# Values estimated by a neural network for possibly hypothetical materials (not first-principles results)

Ti2InN MAX phase, (0001) surface / an ML model of the study of adsorption in HSE06+D4 (starting from r2SCAN's structures) / HSE06-D4 adsorption energy of OH: -2.88 eV